Machine-learning estimates for materials that may not exist (not first-principles results).

When Ba and Nd on each other's sites in BaNdCo2O6 (space group P4/mmm) (charge: 0) is calculated with ML-r2SCAN+U, the ΔE for site exchange of a nearby atom pair is 0.62 eV.

We ran ML-r²SCAN on Sn and Zn on each other's sites in Zn2Sn3 (space group Pnma) (charge: 0) and found that its ΔE for site exchange of a nearby atom pair is 0.59 eV.

When a single Co ↔ Sn site swap in CoSn (space group Pnma) (charge: 0) is calculated with ML-r²SCAN, the ΔE for site exchange of a nearby atom pair is 2.47 eV.

When a single O ↔ Se site swap in MoW₃Se₂O₆ (space group P6̄m2) (charge: 0) is calculated with ML-r2SCAN+rVV10, the ΔE for site exchange of a nearby atom pair is 0.18 eV.

When a single Ni ↔ Mg site swap in Ni₂MgGa (space group Fm3̄m) (charge: 0) is calculated with ML-r²SCAN, the ΔE for site exchange of a nearby atom pair is 0.97 eV.

We ran ML-r²SCAN on a single Ag ↔ La site swap in AgLaO₂ (space group R3̄m) (charge: 0) and found that its ΔE for site exchange of a nearby atom pair is 3.41 eV.

When a single Ta ↔ Ge site swap in Ta₇MnV₈Ge₁₆ (space group C2/m) (charge: 0) is calculated with ML-r²SCAN, the ΔE for site exchange of a nearby atom pair is 1.84 eV.

When a single Ge ↔ Mo site swap in YV₂Ge₆Mo₄ (space group P6/mmm) (charge: 0) is calculated with ML-r²SCAN, the ΔE for site exchange of a nearby atom pair is 2.60 eV.

When Sb and V on each other's sites in VSbO4 (space group C2/m) (charge: 0) is calculated with ML-r2SCAN+rVV10, the ΔE for site exchange of a nearby atom pair is 1.13 eV.

We ran ML-r²SCAN on a single Sn ↔ Zn site swap in NiZnSn (space group F4̄3m) (charge: 0) and found that its ΔE for site exchange of a nearby atom pair is 0.63 eV.

We ran ML-r²SCAN on a single Cu ↔ Sn site swap in CaCu₃Sn₄O₁₂ (space group Im3̄) (charge: 0) and found that its ΔE for site exchange of a nearby atom pair is 1.68 eV.

When Gd and C on each other's sites in Gd2C2O7 (space group Fd-3m) (charge: 0) is calculated with ML-r²SCAN, the ΔE for site exchange of a nearby atom pair is 5.56 eV.